crystal; space group; functional; result
Zr₂RbN₃; P3̄m1, #164; ML-DFT (r2SCAN); n-type DOS effective mass 1.37 m₀
AlBaGe₃; Cmcm, #63; ML-DFT (r2SCAN); imaginary part of the interband dielectric function at 1 eV 14.5